# Neural-network predictions (not first-principles results)

crystal  method  remark  result
junction between InAs1−xSbx (x = 0.25) and AlAs1−xSbx (x = 0.5625) (substrate: In0.75Al0.25As(001))  ML-HSE06 with spin–orbit coupling  this method failed a lab check  Ev(InAs0.75Sb0.25) - Ev(AlAs0.4375Sb0.5625) 0.4 eV
Al0.1875Ga0.8125N/In0.0625Al0.9375N on AlN(10−10)  ML-HSE06 with spin–orbit coupling  this method failed a lab check  Ev(Al0.1875Ga0.8125N) - Ev(In0.0625Al0.9375N) 0.6 eV
In0.6875Ga0.3125As0.8125Sb0.1875/Zn0.5Cd0.5Se0.6875Te0.3125 on GaAs(001)  ML-HSE06 with spin–orbit coupling  this method failed a lab check  Ev(In0.6875Ga0.3125As0.8125Sb0.1875) - Ev(Zn0.5Cd0.5Se0.6875Te0.3125) 0.7 eV
junction between GaP1−xSbx (x = 0.5) and In0.375Al0.625As0.6875Sb0.3125 (substrate: GaAs(001))  ML-HSE06 with spin–orbit coupling  this method failed a lab check  Ev(GaP0.5Sb0.5) - Ev(In0.375Al0.625As0.6875Sb0.3125) 0.0 eV
junction between Si1−xGex (x = 0.4375) and Si1−xGex (x = 0.71875) (substrate: Si0.5Ge0.5(001))  ML-HSE06 with spin–orbit coupling  this method failed a lab check  Ev(Si0.5625Ge0.4375) - Ev(Si0.28125Ge0.71875) -0.3 eV
junction between Al0.125Ga0.875As0.25P0.75 and GaAs1−xPx (x = 0.125) (substrate: In0.75Al0.25P(001))  ML-HSE06 with spin–orbit coupling  this method failed a lab check  Ev(Al0.125Ga0.875As0.25P0.75) - Ev(GaAs0.875P0.125) -0.2 eV
junction between AlxIn1−xSb (x = 0.8125) and AlAs (substrate: InP(001))  ML-HSE06 with spin–orbit coupling  this method failed a lab check  Ev(Al0.8125In0.1875Sb) - Ev(AlAs) 1.0 eV
junction between ZnxCd1−xSe (x = 0.5625) and CdxMg1−xS (x = 0.5625) (substrate: GaAs(110))  ML-HSE06 with spin–orbit coupling  this method failed a lab check  Ev(Zn0.5625Cd0.4375Se) - Ev(Cd0.5625Mg0.4375S) 1.0 eV
Al0.25Ga0.75As/Si0.875Sn0.125 on Ge(110)  ML-HSE06 with spin–orbit coupling  this method failed a lab check  Ev(Al0.25Ga0.75As) - Ev(Si0.875Sn0.125) -0.3 eV
junction between Zn0.625Mg0.375S0.5625Se0.4375 and GaAs1−xSbx (x = 0.1875) (substrate: GaAs(001))  ML-HSE06 with spin–orbit coupling  this method failed a lab check  Ev(Zn0.625Mg0.375S0.5625Se0.4375) - Ev(GaAs0.8125Sb0.1875) -1.8 eV
junction between AlAs1−xSbx (x = 0.625) and AlP (substrate: Al0.5Ga0.5As0.25Sb0.75(001))  ML-HSE06 with spin–orbit coupling  this method failed a lab check  Ev(AlAs0.375Sb0.625) - Ev(AlP) 0.5 eV
junction between In0.375Ga0.625As0.75P0.25 and GaAs1−xSbx (x = 0.0625) (substrate: GaAs(001))  ML-HSE06 with spin–orbit coupling  this method failed a lab check  Ev(In0.375Ga0.625As0.75P0.25) - Ev(GaAs0.9375Sb0.0625) -0.1 eV
Ge/InAs0.875Sb0.125 on GaSb(001)  ML-HSE06 with spin–orbit coupling  this method failed a lab check  Ev(Ge) - Ev(InAs0.875Sb0.125) 0.6 eV
junction between Si1−xGex (x = 0.875) and AlxGa1−xAs (x = 0.4375) (substrate: GaAs0.875P0.125(001))  ML-HSE06 with spin–orbit coupling  this method failed a lab check  Ev(Si0.125Ge0.875) - Ev(Al0.4375Ga0.5625As) 0.8 eV
junction between In0.625Al0.375As0.5625Sb0.4375 and InxAl1−xAs (x = 0.9375) (substrate: InP(001))  ML-HSE06 with spin–orbit coupling  this method failed a lab check  Ev(In0.625Al0.375As0.5625Sb0.4375) - Ev(In0.9375Al0.0625As) 0.3 eV
AlAs0.3125P0.5625Sb0.125/Al0.3125Ga0.6875P on GaP(001)  ML-HSE06 with spin–orbit coupling  this method failed a lab check  Ev(AlAs0.3125P0.5625Sb0.125) - Ev(Al0.3125Ga0.6875P) 0.4 eV